CaRh2Si2 (I4/mmm) by ML-DFT (r2SCAN) → G 88 GPa